Machine-learning estimates, not calculations

compound; symmetry; system; method; association energy for N_O(-1) + W_Al(-2) → N_O–W_Al(-3) [eV]
α-Al2O3; R-3c; N-on-O substitution adjacent to W on the Al sublattice; ML-predicted HSE06; -0.64